A fitted model's guesses (not calculations).

We ran an ML model of a dielectric-dependent hybrid+SOC on the interface of β-(AlₓIn₁₋ₓ)₂O₃ (x = 0.75) with β-(AlₓGa₁₋ₓ)₂O₃ (x = 0.625), strained to β-Al₀.₅In₀.₂₅Ga₁.₂₅O₃ (2̄01) (remark: this method failed a lab check) and found that its valence band offset ΔE_v (positive if lower in β-Al₁.₂₅Ga₀.₇₅O₃) is 0.18 eV.

When the interface of β-AlInₓGa₁₋ₓO₃ (x = 0.5) with β-Al₁.₂₅In₀.₅Ga₀.₂₅O₃, strained to β-Al₀.₅Ga₁.₅O₃ (2̄01) is calculated with an ML model of a dielectric-dependent hybrid+SOC (remark: this method failed a lab check), the valence band offset ΔE_v (positive if lower in β-Al₁.₂₅In₀.₅Ga₀.₂₅O₃) is 0.14 eV.

We ran an ML model of a dielectric-dependent hybrid+SOC on the interface of CaSnO₃ with KₓNa₁₋ₓSbO₃ (x = 0.5), strained to KTaO₃ (001) (remark: this method failed a lab check) and found that its valence band offset ΔE_v (positive if lower in K₀.₅Na₀.₅SbO₃) is -0.27 eV.

We ran an ML model of a dielectric-dependent hybrid+SOC on the interface of LaGaO₃ with KNbₓSb₁₋ₓO₃ (x = 0.75), strained to SrTiO₃ (001) (remark: this method failed a lab check) and found that its valence band offset ΔE_v (positive if lower in KNb₀.₇₅Sb₀.₂₅O₃) is 0.15 eV.

When the interface of PbHfₓSn₁₋ₓO₃ (x = 0.25) with BaSnₓGe₁₋ₓO₃ (x = 0.5), strained to Ba₀.₅Ca₀.₅Hf₀.₅Ti₀.₅O₃ (001) is calculated with an ML model of a dielectric-dependent hybrid+SOC (remark: this method failed a lab check), the valence band offset ΔE_v (positive if lower in BaSn₀.₅Ge₀.₅O₃) is 0.77 eV.

We ran an ML model of a dielectric-dependent hybrid+SOC on K0.5Na0.5NbO3/La0.5Y0.5ScO3 on YLuO3(001) (remark: this method failed a lab check) and found that its valence band offset ΔE_v (positive if lower in La₀.₅Y₀.₅ScO₃) is 0.27 eV.

We ran an ML model of a dielectric-dependent hybrid+SOC on BiSc0.5In0.5O3/Ba0.5Ca0.5Sn0.75Ti0.25O3 on KNb0.5Sb0.5O3(001) (remark: this method failed a lab check) and found that its valence band offset ΔE_v (positive if lower in Ba₀.₅Ca₀.₅Sn₀.₇₅Ti₀.₂₅O₃) is 1.37 eV.

When PbHfO3/PbZrO3 on Ba0.5Sr0.5Zr0.25Hf0.75O3(001) is calculated with an ML model of a dielectric-dependent hybrid+SOC (remark: this method failed a lab check), the valence band offset ΔE_v (positive if lower in PbZrO₃) is -0.03 eV.

When the interface of PbSnO₃ with KₓAg₁₋ₓNbO₃ (x = 0.5), strained to KNbO₃ (001) is calculated with an ML model of a dielectric-dependent hybrid+SOC (remark: this method failed a lab check), the valence band offset ΔE_v (positive if lower in K₀.₅Ag₀.₅NbO₃) is 0.13 eV.

When the interface of β-(AlₓGa₁₋ₓ)₂O₃ (x = 0.25) with β-AlₓIn₁₋ₓGaO₃ (x = 0.75), strained to β-AlIn₀.₂₅Ga₀.₇₅O₃ (2̄01) is calculated with an ML model of a dielectric-dependent hybrid+SOC (remark: this method failed a lab check), the valence band offset ΔE_v (positive if lower in β-Al₀.₇₅In₀.₂₅GaO₃) is -0.10 eV.

We ran an ML model of a dielectric-dependent hybrid+SOC on Sr0.5Pb0.5TiO3/LaAl0.75Sc0.25O3 on LSAT(001) (remark: this method failed a lab check) and found that its valence band offset ΔE_v (positive if lower in LaAl₀.₇₅Sc₀.₂₅O₃) is 1.22 eV.

We ran an ML model of a dielectric-dependent hybrid+SOC on β-Ga2O3/β-Al1.25Ga0.75O3 on β-Al0.75Ga1.25O3(001) (remark: this method failed a lab check) and found that its valence band offset ΔE_v (positive if lower in β-Al₁.₂₅Ga₀.₇₅O₃) is 0.20 eV.